Estimates, from a fitted model

Columns: ML-estimated thermal conductivity κ [W/(m K)]; ML-estimated polycrystalline bulk modulus [gigapascals]; ML-estimated indentation hardness [GPa]; ML-estimated volume per atom [Å³]; ML-estimated Debye characteristic temperature [kelvin]
Br6SnZn: 0.94 13.2 0.91 31.7 140
DyTaFe2Cl2O6: 3.09 84 4.93 15.28 320
LaO12RbTi5: 1.56 127 8.4 12.50 510
Cu3BiS4: 1.79 71 1.67 20.1 240
LaAs5: 1.83 47.6 3.29 24.0 240
TaTl3Se4 (space group I-43m): 0.325 22.4 0.93 30.3 100
ordered K1.5Li1.5P: 2.52 22.1 1.56 24.7 330
Ag2GeO3: 1.15 79 3.07 14.25 230
BaNa6O4: 2.54 52 2.44 15.72 390
MgSnP2: 7.8 63 4.84 24.7 350
SrAl2S4: 2.29 41.8 2.57 23.3 340
La12Dy2As7: 3.55 62 2.90 29.1 220
YbNiP: 12.4 128 5.6 15.80 300
Zn0.99Cd0.01S: 13.7 76 1.95 19.88 340
Rh2(CrO4)3: 5.9 53 6.4 13.22 380
KSbTe2: 0.80 24.1 0.74 35.5 160
CaH4SeO6: 1.37 40.0 1.59 10.94 360
ZnGeSb2: 7.4 57 4.04 28.1 260
NaBiSeO: 0.92 49.1 1.27 20.6 210
Ga4Al5P2As7: 11.6 76 6.5 22.1 380
Sr2S: 10.9 31.3 1.00 36.6 210
AgGdOSe: 1.58 79 2.50 18.50 250
CdGeAs1.97P0.03: 4.00 69 4.74 24.8 250
TbFe6Si0.25Sn5.75: 7.0 113 6.1 16.99 340
Li3DyP2 (space group P-3m1, trigonal): 3.46 57 4.56 16.41 460
Yb3Y5O12: 5.4 147 10.1 14.51 440
Rb3CoBrCl4O3: 0.81 16.1 1.06 26.6 160
Y3Ge2ClO8: 3.08 121 6.2 14.23 440
K2H2Sb3Cl3F28: 0.77 13.0 0.82 15.23 180
Ni9S8: 16.5 113 1.77 13.90 390
MnFeO3: 6.5 176 9.1 10.22 530
CoNiGe: 12.7 185 4.59 11.70 370